Estimates from a network trained on simulations for real and hypothetical materials (not simulated directly).

ML-r2SCAN predicts that triclinic Sn2Eu4Na5Ge2O16F in #2 has a hole DOS effective mass of 9.4 m_0.
ML-r²SCAN+rVV10 gives tetragonal Ag3Li3Cs4Br10 in #125 a cohesive energy per atom of 3.08 eV/atom.
ML-r2SCAN predicts that tetragonal Ga6PtBa in #123 has a shear sound velocity of 2.18 km s⁻¹.
ML-r2SCAN gives tetragonal InAsO4 in #141 a phonon free energy at 600 K of -39 meV per atom.